# Values estimated by a neural network for materials that may not exist

[ML-r²SCAN+rVV10] In7SbSe20 [Cm]: atomisation energy per atom = 3.1 eV atom⁻¹
[ML-DFT (r2SCAN)] magnesium titanium niobium nitride Mg9Ti18Nb2N14 [#156]: atomisation energy per atom = 5.5 eV atom⁻¹